Learned estimates of DFT results for real and hypothetical materials.

ML-DFT-r2SCAN run on monoclinic Cu10Ru4VGe5 (C2/c) finished: spin polarization P of the electric current = 4 %
ML-DFT-r2SCAN run on tetragonal Al2Mn9V (P4/mmm) finished: spin polarization P of the electric current = 28 %
ML-DFT-r2SCAN run on Y2Zr8Ti9Sn12Ir3 (R-3m) finished: spin polarization P of the electric current = 5 %
ML-r2SCAN+rVV10 run on CoGaTaS5 (Pnma) finished: spin polarization P of the electric current = 3 %
ML-DFT-r2SCAN run on orthorhombic Zn3CuHf3 (Imm2) finished: spin polarization P of the electric current = 6 %
ML-DFT-r2SCAN run on CeHfCo2 (P4/mmm) finished: spin polarization P of the electric current = 20 %
ML-DFT-r2SCAN run on V2CrSi8Ni6Pt16 (Imm2) finished: spin polarization P of the electric current = -3 %
ML-DFT-r2SCAN run on V3Ga5Fe6Re3Rh (P-3m1) finished: spin polarization P of the electric current = 7 %
ML-DFT-r2SCAN run on orthorhombic Pt10Bi4Co5Ba3 (Pmm2) finished: spin polarization P of the electric current = 28 %
ML-DFT-r2SCAN run on tetragonal Mn2CaSi2B (P4/mmm) finished: spin polarization P of the electric current = 25 %
ML-DFT-r2SCAN run on HfV2Zn4 (P-6m2) finished: spin polarization P of the electric current = -2 %
ML-DFT-r2SCAN run on V6Cr5Zn (Immm) finished: spin polarization P of the electric current = -18 %